Machine-learning estimates, not calculations

monoclinic ZrO2, substitutional Ti on the Zr site and substitutional Te on the O site on neighbouring sites by ML-estimated HSE06 => complex binding energy for total charge 0 0.98 eV
monoclinic HfO2, Be replacing a Hf atom paired with a Cr_i interstitial by ML-estimated HSE06 => defect-pair binding energy for Be_Hf(-2) + Cr_i(0) → Be_Hf–Cr_i(-2) 1.21 eV